Estimated by a model fitted to DFT

Calculations on TiSb₂ (110) (I4/mcm)/AuSn₄ (001) (Ccce) with ML-predicted r2SCAN+rVV10 yield a work of separation of 1.64 J/m². Calculations on TiTe₂ (0001) (P3̄m1)/NbRh₃ (100) (Pm3̄m) with ML-predicted r2SCAN+rVV10 yield a work of separation of 1.95 J/m². With ML-predicted r2SCAN+rVV10, we obtain for LaNbO₄ (010) (C2/c)/GdTaO₄ (001) (P2/c) a work of separation of 2.23 J/m². Calculations on WSi₂ (001) (I4/mmm)/Rb₂Se (110) (Fm3̄m) with ML-predicted r2SCAN+rVV10 (remark: this method failed a lab check: work of separation) yield a work of separation of 0.74 J/m². With ML-predicted r2SCAN+rVV10, we obtain for P63/mmc Sr(10-10) on Fm-3m HfC(100) a work of separation of 1.35 J/m². With ML-predicted r2SCAN+rVV10, we obtain for HoTl (110) (Pm3̄m)/Li₂Te (110) (Fm3̄m) (remark: this method failed a lab check: work of separation) a work of separation of 0.82 J/m². Calculations on Pm-3m TiIr3(100) on Pm-3m VTc(110) with ML-predicted r2SCAN+rVV10 yield a work of separation of 5.83 J/m². Calculations on Fm-3m Ca(111) on Pnma BaCu2S2(100) with ML-predicted r2SCAN+rVV10 (remark: this method failed a lab check: work of separation) yield a work of separation of 1.95 J/m². With ML-predicted r2SCAN+rVV10, we obtain for R-3m B13C2(0001) on P4/nmm NdOBr(001) (remark: this method failed a lab check: work of separation) a work of separation of 0.43 J/m². With ML-predicted r2SCAN+rVV10, we obtain for Li (110) on OsO₂ (101) (remark: this method has passed no lab check, and failed one on pairs that react) a work of separation of 2.86 J/m². With ML-predicted r2SCAN+rVV10, we obtain for Ca (111) on ThO₂ (110) (remark: this method failed a lab check: a work of adhesion's change between two substrates) a work of separation of 1.04 J/m². Calculations on V₂AlC (0001) (P6₃/mmc)/NbAs (001) (I4₁md) with ML-predicted r2SCAN+rVV10 yield a work of separation of 4.88 J/m². Calculations on MgB₂ (101̄1) (P6/mmm)/Sb (0001) (R3̄m) with ML-predicted r2SCAN+rVV10 yield a work of separation of 0.85 J/m². Calculations on ScAl₃ (110) (Pm3̄m)/Li₂O (111) (Fm3̄m) with ML-predicted r2SCAN+rVV10 (remark: this method failed a lab check: work of separation) yield a work of separation of 0.95 J/m². With ML-predicted r2SCAN+rVV10, we obtain for P-31m Ta2N(0001) on Fd-3m Si(100) (remark: this method failed a lab check: work of separation) a work of separation of 4.05 J/m². Calculations on Ce(001) on TaN-ended TaN(11−21) (ε-TaN structure) with ML-predicted r2SCAN+rVV10 (remark: this method has passed no lab check, and failed one on pairs that react) yield a work of separation of 3.24 J/m². Calculations on W (110) (Im3̄m)/W₂C (010) (Pbcn) with ML-predicted r2SCAN+rVV10 yield a work of separation of 5.7 J/m². Calculations on NdGa₂ (101̄2) (P6/mmm)/Pt₂Si (112) (I4/mmm) with ML-predicted r2SCAN+rVV10 yield a work of separation of 2.92 J/m². With ML-predicted r2SCAN+rVV10, we obtain for Cmcm TaB(111) on P4/mmm TaRu(110) a work of separation of 5.31 J/m². With ML-predicted r2SCAN+rVV10, we obtain for ScPd₃ (110) (Pm3̄m)/FeCo (110) (Pm3̄m) a work of separation of 3.42 J/m². Calculations on Pd₃Sn (111) (Pm3̄m)/Mg₂Sn (110) (Fm3̄m) with ML-predicted r2SCAN+rVV10 (remark: this method failed a lab check: work of separation) yield a work of separation of 1.9 J/m². With ML-predicted r2SCAN+rVV10, we obtain for Cu₃Sn (021) (Pmmn)/WP₂ (111) (Cmc2₁) a work of separation of 2.19 J/m². With ML-predicted r2SCAN+rVV10, we obtain for Ga (010) on ZnF₂ (100) (remark: this method has passed no lab check, and failed one on pairs that react) a work of separation of 1.05 J/m². With ML-predicted r2SCAN+rVV10, we obtain for AgMg (110) on tetragonal zirconia-structured HfO₂ (101) (remark: this method failed a lab check: a work of adhesion's change between two substrates) a work of separation of 0.97 J/m².